{"compound": "RbBiNb₄O₁₂", "space_group": "P2₁, monoclinic", "method": "ML-r2SCAN", "hole effective mass [m0]": 6.5}
{"compound": "BeCd₂HgS₄", "space_group": "Pc, monoclinic", "method": "ML-r2SCAN, averaged at 300 K, over all directions", "average effective mass of holes [m0]": 1.07}
{"compound": "Pu(MnO₄)(OH)", "space_group": "R3̄, rhombohedral", "method": "ML-r2SCAN+U", "hole effective mass [m0]": 3.8}
{"compound": "RuP2O7", "space_group": "P21/c", "method": "ML-r2SCAN", "hole effective mass [m0]": 5.8}
{"compound": "RbTa3Tl2F18", "space_group": "F-43m", "method": "ML-r2SCAN", "hole effective mass [m0]": 6.6}
{"compound": "Sr2GeTe4", "space_group": "Pnma", "method": "ML-r2SCAN+rVV10", "hole effective mass [m0]": 0.91}
{"compound": "Tl₂BiInI₆", "space_group": "R3, rhombohedral", "method": "ML-r2SCAN+rVV10", "hole effective mass [m0]": 0.60}
{"compound": "K₂MnSnBr₆", "space_group": "R3̄, rhombohedral", "method": "ML-r2SCAN+U+rVV10", "hole effective mass [m0]": 1.21}
{"compound": "Fr₂PbCl₄", "space_group": "I4/mmm, tetragonal", "method": "ML-r2SCAN+rVV10", "hole effective mass [m0]": 0.35}
{"compound": "C₈H₁₅Hf₃O₃S", "space_group": "P1̄, triclinic", "method": "ML-r2SCAN+rVV10", "hole effective mass [m0]": 7.3}
{"compound": "Bi₂MnSnS₆", "space_group": "P2₁/c, monoclinic", "method": "ML-r2SCAN", "hole effective mass [m0]": 1.84}
{"compound": "CsThSe2F", "space_group": "C2", "method": "ML-r2SCAN+rVV10", "hole effective mass [m0]": 1.90}
{"compound": "SrIN2", "space_group": "P-1", "method": "ML-r2SCAN", "hole effective mass [m0]": 3.14}
{"compound": "ZrH6N2OS", "space_group": "Cmcm", "method": "ML-r2SCAN+rVV10", "hole effective mass [m0]": 1.22}
{"compound": "Mg₂(TaO₄)(OH)", "space_group": "Pnnm, orthorhombic", "method": "ML-r2SCAN", "hole effective mass [m0]": 4.7}
{"compound": "RbNaY₂O₄", "space_group": "P6̄m2, hexagonal", "method": "ML-r2SCAN", "hole effective mass [m0]": 3.7}